Estimated by a model fitted to DFT

formula; theory; remark; work of separation per unit area [J/m²]
Pm-3m BaNbO3(110)/F-43m InP(110) interface; ML-predicted r2SCAN+rVV10; this method failed a lab check: work of separation; 1.28
I4/m Nb4N5(100)/P6222 NbGe2(10-11) interface; ML-predicted r2SCAN+rVV10; -; 2
Pnma YAlO3(001)/Fm-3m ZrO2(110) interface; ML-predicted r2SCAN+rVV10; -; 2.19
Fm-3m ThP(100)/Imm2 SrSi6N8(100) interface; ML-predicted r2SCAN+rVV10; this method failed a lab check: work of separation; 1.64
Pm-3n V3Ge(100)/P42/mnm SnO2(100) interface; ML-predicted r2SCAN+rVV10; this method failed a lab check: work of separation; 3.14
Pm-3m SrHg(100)/I41/amd YSi2(101) interface; ML-predicted r2SCAN+rVV10; -; 1.79
F-43m GaAs(110)/Fm-3m K2Te(110) interface; ML-predicted r2SCAN+rVV10; -; 0.5
Cmmm Nb5B6(010)/P4/mmm CoPt(001) interface; ML-predicted r2SCAN+rVV10; -; 4.54
Pa-3 PdSb2(111)/P63/mmc Ti2GaC(0001) interface; ML-predicted r2SCAN+rVV10; -; 3.44
Pnma Cr3C2(001)/I-42d CdSiAs2(110) interface; ML-predicted r2SCAN+rVV10; this method failed a lab check: work of separation; 2.66
Cmce CoGe2(110) on Pm-3m HoHg(100); ML-predicted r2SCAN+rVV10; -; 3.27
Pbca HfO2(001)/Fm-3m RbI(100) interface; ML-predicted r2SCAN+rVV10; -; 0.48